Output of a DFT surrogate (not simulated directly):

crystal & theory & remark & density [g/cm³] \\
\hline
glassy SiO$_{2}$-ZrO$_{2}$-MgO (33 mol% ZrO$_{2}$ and 6 mol% MgO, balance SiO$_{2}$) & ML-r2SCAN+rVV10 & a learned potential made the glass & 3.27 \\